At the ML model of a dielectric-dependent hybrid + SOC level, the junction between β-Ga1.75In0.25O3 and β-Al1.25In0.25Ga0.5O3 on a (010) β-Ga2O3 substrate (remark: this method failed a lab check) shows a conduction band offset of β-Al1.25In0.25Ga0.5O3 with respect to β-In0.25Ga1.75O3 of 0.98 eV.
According to an ML model of a dielectric-dependent hybrid + SOC, β-Al0.5In0.25Ga1.25O3/β-Al0.75In0.25GaO3 on β-Ga2O3(010) (remark: this method failed a lab check) has a conduction band offset of β-Al0.75In0.25GaO3 with respect to β-Al0.5In0.25Ga1.25O3 of 0.29 eV.
At the ML model of a dielectric-dependent hybrid + SOC level, La0.5Bi0.5InO3/BiScO3 on KNbO3(001) (remark: this method failed a lab check) shows a conduction band offset of BiScO3 with respect to La0.5Bi0.5InO3 of -0.43 eV.
At the ML model of a dielectric-dependent hybrid + SOC level, the junction between SrTi0.25Sn0.75O3 and Pb0.5Ba0.5ZrO3 on a (001) SrHf0.75Ti0.25O3 substrate (remark: this method failed a lab check) shows a conduction band offset of Ba0.5Pb0.5ZrO3 with respect to SrSn0.75Ti0.25O3 of 0.02 eV.